Co₀.₇₇Zr₀.₁₄La₀.₀₉ metallic glass by ML-r2SCAN (remark: a learned potential made the glass) => formation energy relative to the pure elements 0.0 eV/atom
non-crystalline Y0.57Ge0.43Ox by ML-r2SCAN+rVV10 (remark: a learned potential made the glass) => formation energy relative to the pure elements -2.9 eV/atom
amorphous Zr43Sr34Ti23 by ML-r2SCAN (remark: a learned potential made the glass) => formation energy relative to the pure elements 0.2 eV/atom
a-Sn₀.₆₂Zn₀.₂₂Al₀.₁₁Ga₀.₀₅O₁.₇ by ML-r2SCAN+rVV10 (remark: a learned potential made the glass) => formation energy relative to the pure elements -1.9 eV/atom